formula & symmetry & method & optical birefringence (λ → ∞) \\
\hline
NiSc$_{5}$O$_{8}$ & C2/m, No. 12 & ML-r2SCAN+U shifted to the HSE06 gap & 0.109 \\
NaBe$_{2}$InTe$_{4}$ & I$\bar{4}$2m, No. 121 & ML-r2SCAN+rVV10 shifted to the HSE06 gap & 0.086 \\
Ca$_{2}$(OH)$_{2}$PAt & Cm, No. 8 & ML-r2SCAN shifted to the HSE06 gap & 0.069 \\
Sc$_{2}$VAgSbO$_{8}$ & Cm, No. 8 & ML-r2SCAN shifted to the HSE06 gap & 0.102 \\
Zn$_{2}$GaBiSb$_{4}$O$_{12}$ & P$\bar{4}$m2, No. 115 & ML-r2SCAN shifted to the HSE06 gap & 0.027 \\
ZnCoCl$_{4}$ & C222$_{1}$, No. 20 & ML-r2SCAN+U+rVV10 shifted to the HSE06 gap & 0.029 \\
FeMg$_{2}$Co$_{3}$O$_{8}$ & R3m, No. 160 & ML-r2SCAN+U shifted to the HSE06 gap & 0.063 \\
Rb$_{2}$Sn$_{2}$S$_{3}$ & I422, No. 97 & ML-r2SCAN+rVV10 shifted to the HSE06 gap & 0.167 \\
Rb$_{2}$Ti$_{3}$VSe$_{8}$ & Pmm2, No. 25 & ML-r2SCAN shifted to the HSE06 gap & 0.99 \\
Se13H17FO3S & P21 & ML-r2SCAN+rVV10 shifted to the HSE06 gap & 0.189 \\
CaTl$_{4}$Se$_{7}$ & C2/m, No. 12 & ML-r2SCAN+rVV10 shifted to the HSE06 gap & 0.53 \\
NaAl(NH2)4 & P21/c & ML-r2SCAN+rVV10 shifted to the HSE06 gap & 0.0254 \\
Sr$_{8}$Eu$_{3}$GaCo$_{4}$O$_{20}$ & P4$_{2}$cm, No. 101 & ML-r2SCAN+U shifted to the HSE06 gap & 0.071 \\
Se$_{2}$H$_{9}$ZnKN & P2$_{1}$/c, No. 14 & ML-r2SCAN+rVV10 shifted to the HSE06 gap & 0.035 \\
LiAuAsSe$_{2}$S & C2/m, No. 12 & ML-r2SCAN+rVV10 shifted to the HSE06 gap & 0.41 \\
BaNaSF & P4/nmm, No. 129 & ML-r2SCAN shifted to the HSE06 gap & 0.037 \\
K3GdNb2O8 & P-3m1 & ML-r2SCAN shifted to the HSE06 gap & 0.066 \\
barium tetraborate (BaB$_{4}$O$_{7}$) & Pmn2$_{1}$, No. 31 & ML-r2SCAN shifted to the HSE06 gap & 0.0073 \\
BaRaPb$_{2}$Te$_{2}$F$_{2}$ & P4mm, No. 99 & ML-r2SCAN shifted to the HSE06 gap & 0.43 \\
CaAg$_{2}$O$_{4}$ & I4$_{1}$/a, No. 88 & ML-r2SCAN shifted to the HSE06 gap & 0.36 \\
LiMgBiS3 & Pnma & ML-r2SCAN shifted to the HSE06 gap & 0.161 \\
Bi$_{2}$(SeO$_{4}$)$_{3}$ & C2/c, No. 15 & ML-r2SCAN shifted to the HSE06 gap+SOC & 0.034 \\
CaBeSe2 & Cmcm & ML-r2SCAN+rVV10 shifted to the HSE06 gap & 0.052 \\
CsAu$_{3}$Se$_{2}$ & P$\bar{3}$m1, No. 164 & ML-r2SCAN shifted to the HSE06 gap+SOC & 0.195 \\
IrAs$_{2}$O$_{7}$ & P$\bar{1}$, No. 2 & ML-r2SCAN+U shifted to the HSE06 gap & 0.219 \\
Rb$_{3}$Y$_{3}$NpS$_{8}$ & R$\bar{3}$m, No. 166 & ML-r2SCAN+rVV10 shifted to the HSE06 gap & 0.124 \\
N$_{11}$H$_{16}$O$_{8}$ & Pc, No. 7 & ML-r2SCAN+rVV10 shifted to the HSE06 gap & 0.208 \\
Ga$_{3}$SnSe$_{3}$ & P$\bar{1}$, No. 2 & ML-r2SCAN+rVV10 shifted to the HSE06 gap & 0.255 \\
YNi(WO4)(OH)3 & Pnma & ML-r2SCAN+U shifted to the HSE06 gap & 0.040 \\
SrLuSi4N7 & P63mc & ML-r2SCAN shifted to the HSE06 gap & 0.0074 \\
Gd(SH)$_{2}$Br & P2$_{1}$/m, No. 11 & ML-r2SCAN+rVV10 shifted to the HSE06 gap & 0.064 \\
CeGeAs$_{2}$O$_{9}$ & P1, No. 1 & ML-r2SCAN+U shifted to the HSE06 gap & 0.052 \\